At the ML-DFT-HSE06 level, the (0001) surface of Ba2Sc2SiO7 (No. 148) (from the bulk band edges) shows a valence band maximum below the vacuum level of 4.09 eV.
At the ML-DFT-HSE06 level, the (120) surface of C4H4N6S4Zn (No. 19) (from the bulk band edges) shows a valence band maximum below the vacuum level of 6.76 eV.
At the ML-DFT-HSE06 level, the (100) surface of Ca2FeSbO6 (No. 87) (from the bulk band edges) shows a valence band maximum below the vacuum level of 7.48 eV.
At the ML-DFT-r2SCAN level, the (71-2) surface of Ni2Sn2BiF15 (No. 8) (from the bulk band edges) shows a valence band maximum below the vacuum level of 8.99 eV.
According to ML-DFT-HSE06, the (10-10) surface of ordered K2.5Li0.5P (No. 194) (from the bulk band edges) has a valence band maximum below the vacuum level of 2.20 eV.
According to ML-DFT-HSE06, the (100) surface of ReTeSeCl4 (No. 82) (from the bulk band edges) has a valence band maximum below the vacuum level of 7.20 eV.
According to ML-DFT-HSE06, the (110) surface of CaMg(PO4)F (C2/c) (from the bulk band edges) has a valence band maximum below the vacuum level of 8.33 eV.
According to ML-r²SCAN+rVV10, the (110) surface of Ba4P2O (I4/mmm) (from the bulk band edges) has a valence band maximum below the vacuum level of 2.06 eV.
According to ML-DFT-HSE06, the (001) surface of Na9Ce3U8Ti3O36 (No. 2) (from the bulk band edges) has a valence band maximum below the vacuum level of 3.83 eV.
According to ML-DFT-r2SCAN, the (010) surface of KAgTiO3 (No. 33) (from the bulk band edges) has a valence band maximum below the vacuum level of 4.36 eV.
At the ML-DFT-HSE06 level, the (102) surface of YBr4 (No. 14) (from the bulk band edges) shows a valence band maximum below the vacuum level of 7.91 eV.
At the ML-DFT-HSE06 level, the (112) surface of Mg4CaTe5 (I4/mmm) (from the bulk band edges) shows a valence band maximum below the vacuum level of 5.00 eV.
According to ML-DFT-HSE06, the (101) surface of BaCu2S2 (No. 62) (from the bulk band edges) has a valence band maximum below the vacuum level of 4.11 eV.
At the ML-r²SCAN+U level, the (001) surface of Na2MnV2O7 (No. 2) (from the bulk band edges) shows a valence band maximum below the vacuum level of 4.35 eV.
At the ML-DFT-r2SCAN level, the (010) surface of AgCdGaS3 (Cm) (from the bulk band edges) shows a valence band maximum below the vacuum level of 5.61 eV.
At the ML-DFT-HSE06 level, the (01-11) surface of rubidium hexafluorotitanate (No. 164) (from the bulk band edges) shows a valence band maximum below the vacuum level of 10.32 eV.